Neural-network predictions for real and hypothetical materials:

We ran ML-r2SCAN+rVV10 with HSE06 band edges on a cubic RuAl(100)/monoclinic SrSiO3(11-1) stack (remark: this method failed a lab check) and found that its electron barrier is 2.03 eV.
When a hexagonal Re(10-10)/orthorhombic Ta3N5(001) stack is calculated with ML-r2SCAN+rVV10 with HSE06 band edges (remark: this method failed a lab check), the electron barrier is 0.21 eV.
We ran ML-r2SCAN+rVV10 with HSE06 band edges on Fm-3m ScS(100) on P-4m2 InGaP2(112) [zincblende (110)] (remark: this method failed a lab check) and found that its electron barrier is 0.95 eV.
We ran ML-r2SCAN+rVV10 with HSE06 band edges on a C40 TaGe2(10-10)/trigonal MgO2H2(0001) stack (remark: this method failed a lab check) and found that its electron barrier is 1.78 eV.
We ran ML-r2SCAN+rVV10 with HSE06 band edges on a fcc Al(110)/BaZn2Bi2(10-11) [P-3m1] stack, fit 4 (remark: this method failed a lab check) and found that its electron barrier is 0.11 eV.
When Pnma PtSi(101) on P42/mnm ZnF2(110), fit 2 is calculated with ML-r2SCAN+rVV10 with HSE06 band edges (remark: this method failed a lab check), the electron barrier is 1.64 eV.
We ran ML-r2SCAN+rVV10 with HSE06 band edges on Fm-3m Pd(111) on P-4m2 InGaP2(100) [zincblende (110)], fit 2 (remark: this method failed a lab check) and found that its electron barrier is 0.83 eV.
When an α2-Ti3Al(10-10)/4H-CdBr2(0001) [4H polytype] stack, fit 2 is calculated with ML-r2SCAN+rVV10 with HSE06 band edges (remark: this method failed a lab check), the electron barrier is 0.21 eV.
We ran ML-r2SCAN+rVV10 with HSE06 band edges on a bcc K(110)/tetragonal BPO4(100) stack (remark: this method failed a lab check) and found that its electron barrier is 1.95 eV.
We ran ML-r2SCAN+rVV10 with HSE06 band edges on a β-WP2(010)/triclinic HfZrO4(101) [baddeleyite (-101)] stack (remark: this method failed a lab check) and found that its electron barrier is 1.81 eV.
When P63/mmc Ru(10-10) on P4/nmm Ba2OTe(001) is calculated with ML-r2SCAN+rVV10 with HSE06 band edges (remark: this method failed a lab check), the electron barrier is 0.21 eV.
We ran ML-r2SCAN+rVV10 with HSE06 band edges on an orthorhombic BaPd(010)/monoclinic BiScO3(010) stack (remark: this method failed a lab check) and found that its electron barrier is 0.42 eV.
When a cubic ScPd3(110)/cubic Cs2PtCl6(100) stack is calculated with ML-r2SCAN+rVV10 with HSE06 band edges (remark: this method failed a lab check), the electron barrier is 0.70 eV.
We ran ML-r2SCAN+rVV10 with HSE06 band edges on Fm-3m Ni(100) on Pnma SrY2O4(101), fit 3 (remark: this method failed a lab check) and found that its electron barrier is 2.07 eV.
We ran ML-r2SCAN+rVV10 with HSE06 band edges on a hexagonal LaGa2(0001)/scheelite-type ZrGeO4(001) stack (remark: this method failed a lab check) and found that its electron barrier is 0.84 eV.
When a fcc Cu(110)/perovskite GdGaO3(100) stack is calculated with ML-r2SCAN+rVV10 with HSE06 band edges (remark: this method failed a lab check; 4f levels left out), the electron barrier is 2.18 eV.
When a rock-salt TbAs(100)/orthorhombic Zn2SnO4(100) [spinel (110)] stack is calculated with ML-r2SCAN+rVV10 with HSE06 band edges (remark: this method failed a lab check; 4f levels left out), the electron barrier is 0.01 eV.
When Cmcm ZrSi2(010) on Cmc21 Ca3Ti2O7(100) is calculated with ML-r2SCAN+rVV10 with HSE06 band edges (remark: this method failed a lab check), the electron barrier is 0.23 eV.
We ran ML-r2SCAN+rVV10 with HSE06 band edges on a fcc Cu(100)/orthorhombic SrZrO3(010) stack, fit 3 (remark: this method failed a lab check) and found that its electron barrier is 1.73 eV.
When Pm-3m YPt3(100) on P63/mmc YSF(0001), fit 4 is calculated with ML-r2SCAN+rVV10 with HSE06 band edges (remark: this method failed a lab check), the electron barrier is 1.20 eV.
We ran ML-r2SCAN+rVV10 with HSE06 band edges on a fcc Cu(100)/γ-Sr2GeSe4(010) stack (remark: this method failed a lab check) and found that its electron barrier is 0.70 eV.
We ran ML-r2SCAN+rVV10 with HSE06 band edges on a fcc Au(111)/tetragonal SnO2(110) stack (remark: this method failed a lab check) and found that its electron barrier is -0.06 eV.
We ran ML-r2SCAN+rVV10 with HSE06 band edges on a bcc W(110)/mullite-type Bi2Al4O9(010) stack (remark: this method failed a lab check) and found that its electron barrier is 1.04 eV.
When an orthorhombic W2C(111)/orthorhombic La2TiO5(010) stack is calculated with ML-r2SCAN+rVV10 with HSE06 band edges (remark: this method failed a lab check), the electron barrier is 1.01 eV.
We ran ML-r2SCAN+rVV10 with HSE06 band edges on an orthorhombic HfSi(001)/triclinic HfZrO4(001) [baddeleyite (001)] stack (remark: this method failed a lab check) and found that its electron barrier is 1.16 eV.
We ran ML-r2SCAN+rVV10 with HSE06 band edges on a hexagonal Tb(10-10)/orthorhombic AlGaN2(010) [wurtzite (10-10)] stack, fit 2 (remark: this method failed a lab check; 4f levels left out) and found that its electron barrier is 1.81 eV.
We ran ML-r2SCAN+rVV10 with HSE06 band edges on a cubic ThN(100)/monoclinic BiVO4(010) stack (remark: this method failed a lab check) and found that its electron barrier is 0.30 eV.
When a fcc Ag(110)/tetragonal TmOI(001) stack is calculated with ML-r2SCAN+rVV10 with HSE06 band edges (remark: this method failed a lab check; 4f levels left out), the electron barrier is 0.91 eV.
We ran ML-r2SCAN+rVV10 with HSE06 band edges on an orthorhombic YGe3(001)/monoclinic Bi2Se3O10(110) stack (remark: this method failed a lab check) and found that its electron barrier is 1.09 eV.
We ran ML-r2SCAN+rVV10 with HSE06 band edges on a rock-salt HoAs(100)/orthorhombic SrSnO3(010) stack (remark: this method failed a lab check; 4f levels left out) and found that its electron barrier is 0.06 eV.
We ran ML-r2SCAN+rVV10 with HSE06 band edges on Pm-3m AuZn(110) on R-3m NaHoS2(10-14) (remark: this method failed a lab check; 4f levels left out) and found that its electron barrier is 1.02 eV.
When a tetragonal ZrSiSe(001)/rhombohedral BaTiF6(01-12) stack is calculated with ML-r2SCAN+rVV10 with HSE06 band edges (remark: this method failed a lab check), the electron barrier is 0.83 eV.